Surrogate-model predictions

Task: estimate the ML-predicted HSE06 result for the Mg–S complex (Mg_In–S_O) in cubic indium oxide.
Answer: binding energy for (Mg_In-S_O) (q = +5) formed from Mg_In (q = -1) + S_O (q = +6) (positive means attraction) 3.4 eV

Q: What does ML-predicted HSE06 give for As on Zn's site next to Zr on Zn's site in wurtzite ZnO (P63mc)?
A: The binding energy for (As_Zn-Zr_Zn) (q = +5) formed from As_Zn (q = +3) + Zr_Zn (q = +2) (positive means attraction) is -2.21 eV.

Task: estimate the surrogate HSE06 result for the Cu–Ga complex (Cu_Si–Ga_Si) in 4H-silicon carbide.
Answer: binding energy for (Cu_Si-Ga_Si) (q = -1) formed from Cu_Si (q = 0) + Ga_Si (q = -1) (positive means attraction) 0.04 eV

Task: estimate the ML-estimated HSE06 result for the Ga–Mg complex (Ga_P–Mg_In) in zinc-blende indium phosphide (F-43m).
Answer: binding energy for (Ga_P-Mg_In) (q = 0) formed from Ga_P (q = +1) + Mg_In (q = -1) (positive means attraction) 0.68 eV

Q: What does ML-HSE06 give for Y on Hf's site next to interstitial Li in monoclinic HfO2 (P21/c)?
A: The binding energy for (Y_Hf-Li_i) (q = 0) formed from Y_Hf (q = -1) + Li_i (q = +1) (positive means attraction) is 0.32 eV.

Q: What does ML-HSE06 give for C on N's site next to Mg on Si's site in beta-Si3N4 (P63/m)?
A: The binding energy for (C_N-Mg_Si) (q = -2) formed from C_N (q = 0) + Mg_Si (q = -2) (positive means attraction) is -0.33 eV.

Q: What does surrogate HSE06 give for the C–Li complex (C_Zr–Li_Zr) in HZO (Pc) (an ordered alloy) (remark: shallow levels aren't counted)?
A: The (+/0) thermodynamic transition level above the valence band edge is 0.94 eV.

Q: What does surrogate r²SCAN give for vacancy-assisted diffusion of substitutional S on Ta sites in tantalum nitride (P-6m2) (WC-type)?
A: The migration barrier is 3.38 eV.

Task: estimate the ML-HSE06 result for the Ti–Be complex (Ti_W–Be_i) in 2H-tungsten disulfide.
Answer: binding energy for EF at the CBM (positive means attraction) 1.1 eV

Q: What does ML-HSE06 give for the As–Ca complex (As_O–Ca_Mg) in magnesium oxide (Fm-3m)?
A: The binding energy for (As_O-Ca_Mg) (q = +1) formed from As_O (q = +1) + Ca_Mg (q = 0) (positive means attraction) is 0.16 eV.

Q: What does ML-predicted HSE06 give for the Sc–Li complex (Sc_Cu–Li_i) in cuprous oxide (Pn-3m)?
A: The binding energy for EF at the VBM (positive means attraction) is -2.41 eV.

Q: What does ML-estimated HSE06 give for the S–Sc complex (S_As–Sc_Ga) in cubic gallium arsenide?
A: The binding energy for (S_As-Sc_Ga) (q = +1) formed from S_As (q = +1) + Sc_Ga (q = 0) (positive means attraction) is 0.28 eV.

Task: estimate the ML-predicted r²SCAN result for He migration by the interstitial mechanism in Ga2O3 (C2/m) (β-phase, charge 0).
Answer: migration barrier 0.56 eV

Task: estimate the ML-predicted HSE06 result for the Be–Ca complex (Be_Ga–Ca_In) in CuAu-I ordered InGaAs2 (an ordered alloy).
Answer: binding energy for (Be_Ga-Ca_In) (q = 0) formed from Be_Ga (q = -1) + Ca_In (q = -1) + 2 h⁺ (positive means attraction) 0.02 eV

Task: estimate the estimated r²SCAN result for Re migration by the vacancy mechanism in La2O3 (P-3m1) (hexagonal, on La's site, paired with a vacancy of La, charge -4).
Answer: migration barrier 1.99 eV

Q: What does ML-HSE06 give for the Zn–Li complex (Zn_Al–Li_i) in wurtzite aluminum nitride?
A: The binding energy for neutral defects (positive means attraction) is 5.6 eV.

Task: estimate the estimated HSE06 result for the Ag–O complex (Ag_Si–O_i) in diamond cubic silicon (Fd-3m) (remark: shallow levels aren't counted).
Answer: (0/-) thermodynamic transition level above the valence band edge 0.79 eV

Q: What does ML-predicted HSE06 give for the Zr–F complex (Zr_O–F_i) in monoclinic zirconia?
A: The binding energy for (Zr_O-F_i) (q = +5) formed from Zr_O (q = +6) + F_i (q = -1) (positive means attraction) is 2.16 eV.

Q: What does ML-HSE06 give for B on Sn's site next to interstitial H in rutile SnO2 (P42/mnm)?
A: The binding energy for (B_Sn-H_i) (q = +1) formed from B_Sn (q = 0) + H_i (q = +1) (positive means attraction) is 0.92 eV.

Q: What does ML-HSE06 give for the Be–In complex (Be_In–In_Zn) in IGZO (P2/m) (an ordered alloy)?
A: The binding energy for neutral defects (positive means attraction) is 2.74 eV.

Task: estimate the ML-estimated HSE06 result for the N–Li complex (N_C–Li_i) in diamond (carbon).
Answer: binding energy for EF at midgap (positive means attraction) 0.92 eV

Task: estimate the ML-estimated HSE06 result for the Ge–Cr complex (Ge_Si–Cr_i) in quartz (silica) (P3221).
Answer: binding energy for neutral defects (positive means attraction) 0.92 eV

Q: What does ML-estimated HSE06 give for the Mo–W complex (Mo_Si–W_Si) in zirconium silicate (I41/amd)?
A: The binding energy for neutral defects (positive means attraction) is 0.48 eV.

Task: estimate the ML-predicted HSE06 result for the Ba–C complex (Ba_Ge–C_i) in alpha-quartz germanium dioxide (P3121).
Answer: binding energy for (Ba_Ge-C_i) (q = 0) formed from Ba_Ge (q = -2) + C_i (q = +2) (positive means attraction) 4.17 eV